Estimated by a model fitted to DFT

Q: What does ML-predicted HSE06 give for a substitutional scandium impurity at the yttrium site complexed with a substitutional titanium impurity at the yttrium site (Sc$_{Y}$–Ti$_{Y}$) in bixbyite yttria (remark: shallow levels aren't counted)?
A: The double donor level (2+/1+) above E$_{v}$ is 0.45 eV.

Q: What does ML-HSE06 give for a substitutional antimony impurity at the gallium site complexed with a substitutional zirconium impurity at the gallium site (Sb$_{Ga}$–Zr$_{Ga}$) in IGZO (InGaZnO$_{4}$) in P2/m (alloy with ordered site occupancy)?
A: The E$_{b}$ ((Sb$_{Ga}$-Zr$_{Ga}$)$^{•••}$ formed from Sb$_{Ga}^{••}$ + Zr$_{Ga}^{•}$, > 0 is attractive) is -0.54 eV.

Q: What does surrogate HSE06 give for a chlorine interstitial complexed with interstitial nitrogen (Cl$_{i}$–N$_{i}$) in 2H-aluminum nitride?
A: The E$_{b}$ ((Cl$_{i}$-N$_{i}$)$^{×}$ formed from Cl$_{i}^{•}$ + N$_{i}$′, > 0 is attractive) is 2.11 eV.

Q: What does ML-estimated HSE06 give for a substitutional carbon impurity at the oxygen site complexed with a substitutional magnesium impurity at the titanium site (C$_{O}$–Mg$_{Ti}$) in rutile (titania) (remark: shallow levels aren't counted)?
A: The transition level (4+/2+) below E$_{c}$ is 1.13 eV.

Q: What does surrogate HSE06 give for In on Hf's site next to interstitial Co in monoclinic HfO2 in P21/c (remark: shallow levels aren't counted)?
A: The acceptor level (0/1-) above E$_{v}$ is 4.28 eV.

Q: What does ML-r2SCAN give for Hf migration by the vacancy mechanism in BeO in P63mc (wurtzite, on Be's site, paired with a vacancy of Be, charge 0)?
A: The migration barrier is 2.45 eV.

Task: estimate the estimated HSE06 result for Si on In's site next to interstitial Cl in zinc-blende InP in F-43m.
Answer: E$_{b}$ (neutral pair from neutral constituents, > 0 is attractive) 1.2 eV

Task: estimate the surrogate HSE06 result for a substitutional zinc impurity complexed with a potassium interstitial (Zn$_{Si}$–K$_{i}$) in diamond cubic silicon in Fd$\bar{3}$m.
Answer: E$_{b}$ ((Zn$_{Si}$-K$_{i}$)$^{•}$ formed from Zn$_{Si}^{×}$ + K$_{i}^{•}$, > 0 is attractive) 0.51 eV

Q: What does ML-predicted HSE06 give for interstitial Cu next to interstitial K in rutile SnO2 in P42/mnm?
A: The E$_{b}$ ((Cu$_{i}$-K$_{i}$)$^{•••}$ formed from Cu$_{i}^{••}$ + K$_{i}^{•}$, > 0 is attractive) is -0.56 eV.

Task: estimate the estimated r2SCAN result for As migration by the interstitial mechanism in ZnS in F-43m (zinc-blende, charge +1).
Answer: migration barrier 0.83 eV

Q: What does estimated HSE06 give for a substitutional gallium impurity at the hafnium site complexed with interstitial oxygen (Ga$_{Hf}$–O$_{i}$) in HZO (HfZrO$_{4}$) in Pc (alloy with ordered site occupancy)?
A: The E$_{b}$ ((Ga$_{Hf}$-O$_{i}$)$^{•}$ formed from Ga$_{Hf}$′ + O$_{i}^{••}$, > 0 is attractive) is 1.15 eV.

Task: estimate the surrogate HSE06 result for a substitutional oxygen impurity at the arsenic site complexed with a substitutional zirconium impurity at the gallium site (O$_{As}$–Zr$_{Ga}$) in zinc-blende gallium(III) arsenide.
Answer: E$_{b}$ ((O$_{As}$-Zr$_{Ga}$)$^{••}$ formed from O$_{As}^{•}$ + Zr$_{Ga}^{•}$, > 0 is attractive) 0.12 eV

Task: estimate the ML-estimated HSE06 result for a substitutional zinc impurity at the magnesium site complexed with interstitial oxygen (Zn$_{Mg}$–O$_{i}$) in magnesia (MgO) in Fm$\bar{3}$m (remark: shallow levels aren't counted).
Answer: donor level (1+/0) above E$_{v}$ 1.07 eV

Q: What does ML-predicted HSE06 give for a substitutional molybdenum impurity at the gallium site complexed with a substitutional nitrogen impurity at the oxygen site (Mo$_{Ga}$–N$_{O}$) in beta-gallium(III) oxide (remark: shallow levels aren't counted)?
A: The donor level (1+/0) above E$_{v}$ is 2.61 eV.

Task: estimate the surrogate HSE06 result for a substitutional beryllium impurity at the zirconium site complexed with a substitutional phosphorus impurity at the zirconium site (Be$_{Zr}$–P$_{Zr}$) in monoclinic zirconium dioxide.
Answer: E$_{b}$ (E$_{F}$ at the CBM, > 0 is attractive) -0.21 eV

Task: estimate the ML-predicted HSE06 result for a substitutional zinc impurity complexed with a nickel interstitial (Zn$_{Ge}$–Ni$_{i}$) in diamond-cubic germanium (remark: shallow levels aren't counted).
Answer: acceptor level (0/1-) above E$_{v}$ 0.04 eV

Q: What does ML-predicted HSE06 give for a potassium interstitial complexed with a potassium interstitial (K$_{i}$–K$_{i}$) in quartz (silicon dioxide) in P3$_{2}$21 (remark: shallow levels aren't counted)?
A: The transition level (2+/0) above E$_{v}$ is 5.05 eV.

Task: estimate the ML-estimated HSE06 result for B on In's site next to Sr on In's site in bixbyite In2O3 in Ia-3.
Answer: E$_{b}$ ((B$_{In}$-Sr$_{In}$)$^{×}$ formed from B$_{In}^{•}$ + Sr$_{In}$′, > 0 is attractive) 1.09 eV

Task: estimate the estimated HSE06 result for a substitutional silicon impurity at the tungsten site complexed with a substitutional zinc impurity at the tungsten site (Si$_{W}$–Zn$_{W}$) in 2H-tungsten disulphide in P6$_{3}$/mmc.
Answer: E$_{b}$ (E$_{F}$ at midgap, > 0 is attractive) 0.1 eV

Task: estimate the ML-r2SCAN result for Ru migration by the interstitial mechanism in BAs in F-43m (zinc-blende, charge 0).
Answer: migration barrier 1.8 eV

Q: What does estimated HSE06 give for a substitutional platinum impurity at the silicon site complexed with a substitutional scandium impurity at the silicon site (Pt$_{Si}$–Sc$_{Si}$) in 4H-silicon carbide in P6$_{3}$mc?
A: The E$_{b}$ ((Pt$_{Si}$-Sc$_{Si}$)$^{•}$ formed from Pt$_{Si}^{•}$ + Sc$_{Si}^{×}$, > 0 is attractive) is 0.6 eV.

Q: What does surrogate HSE06 give for a substitutional silicon impurity at the oxygen site complexed with a substitutional tin impurity at the aluminum site (Si$_{O}$–Sn$_{Al}$) in alpha-aluminum oxide in R$\bar{3}$c (remark: shallow levels aren't counted)?
A: The donor level (1+/0) below E$_{c}$ is 4.62 eV.

Task: estimate the ML-HSE06 result for a substitutional hafnium impurity at the aluminum site complexed with a substitutional oxygen impurity at the arsenic site (Hf$_{Al}$–O$_{As}$) in B3 aluminum arsenide.
Answer: E$_{b}$ ((Hf$_{Al}$-O$_{As}$)′ formed from Hf$_{Al}^{×}$ + O$_{As}$′, > 0 is attractive) 1.29 eV

Q: What does ML-predicted HSE06 give for S on F's site next to interstitial N in CaF2 in Fm-3m?
A: The E$_{b}$ ((S$_{F}$-N$_{i}$)$^{•}$ formed from S$_{F}^{•}$ + N$_{i}^{×}$, > 0 is attractive) is 2.2 eV.